Estimated by a model fitted to DFT

Calculations on Cl on N's site next to interstitial Mn in wurtzite AlN (P63mc) with ML-estimated HSE06 (remark: shallow levels aren't counted) yield a triple donor level (3+/2+) above Ev of 1.94 eV.
With ML-HSE06, we obtain for the Ga-Li pair (Ga_Si–Li_C) in 4H-silicon carbide (remark: shallow levels aren't counted) a double acceptor level (-/2-) above Ev of 2.07 eV.
With ML-predicted HSE06, we obtain for the Re-W pair (Re_Hf–W_Hf) in monoclinic hafnia (remark: shallow levels aren't counted) a transition level (4+/3+) above Ev of 2.17 eV.
With ML-predicted HSE06, we obtain for Ge on In's site next to interstitial Mn in bixbyite In2O3 (Ia-3) (remark: shallow levels aren't counted) a triple donor level (3+/2+) above Ev of 1.62 eV.
Calculations on S on O's site next to interstitial O in α-Al2O3 (R-3c) with surrogate HSE06 (remark: shallow levels aren't counted) yield a donor level (+/0) above Ev of 2.33 eV.
With ML-HSE06, we obtain for the Li-Cu pair (Li_Ga–Cu_i) in GaN (gallium nitride) (remark: shallow levels aren't counted) an acceptor level (0/-) above Ev of 1.78 eV.
Calculations on the Fe-Sn pair (Fe_Si–Sn_Si) in zircon-type hafnium silicate with ML-estimated HSE06 (remark: shallow levels aren't counted) yield a donor level (+/0) above Ev of 1.13 eV.
With surrogate HSE06, we obtain for the H-Ni pair (H_i–Ni_i) in Si (silicon) (remark: shallow levels aren't counted) a transition level (+/-) above Ev of 0.63 eV.
With ML-HSE06, we obtain for the Ag-Zr pair (Ag_Si–Zr_Si) in alpha-quartz silica (P3221) (remark: shallow levels aren't counted) a triple acceptor level (2-/3-) above Ev of 4.44 eV.
Calculations on the Ge-Cu pair (Ge_Zr–Cu_i) in baddeleyite (zirconium dioxide) with surrogate HSE06 yield a binding energy of the complex (energy cost of separating the pair) for neutral pair from neutral constituents of 1.64 eV.